Machine-learning estimates, not calculations

β-Ga2O3, (P_Ga + Sr_Ga) complex by surrogate HSE06 → binding energy (energy released on pairing) for (P_Ga–Sr_Ga) (q = +1) formed from P_Ga (q = +2) + Sr_Ga (q = -1) 1.15 eV